A machine-learned model estimated all of the following values to approximate the stated functional; they are not calculations or measurements. Some random noise has been added.

In the case of the In(101)/YF3(111) interface after the addition of B at a dose of 8.4e14 cm^-2 (remark: this method failed a lab check: a work of adhesion's change between two substrates), the relaxed separation work from estimated r2SCAN+rVV10 is about 0.4 J/m2.
Applied to the Ru interstitial at the buried interface of Yb-covered Si(001) (remark: an idealized interface), estimated r2SCAN gives the dopant segregation energy as -2.0 eV.
Applied to one Co atom in an interstitial position at the interface of Si(111) with an overlayer of Ir2Si (remark: an idealized interface), estimated r2SCAN gives the bulk-to-interface transfer energy (dopant energy at the best interface site minus that in the semiconductor) as -1.45 eV.
For a system consisting of amorphous Sc0.9Si0.1O1.55 on Ge(001) with an interstitial Cl atom at the interface (remark: an idealized interface; a learned potential made the glass), the estimated r2SCAN best-site segregation energy is -3.38 eV.
Here the relaxed work of separation (impurity left on the energetically preferred surface) for VB(111) coated with Sc(0001), with Cl at 0.56 monolayer coverage at the boundary (remark: this method has passed no lab check, and failed one on pairs that react) is given by estimated r2SCAN+rVV10 as about 2.32 J/m2.
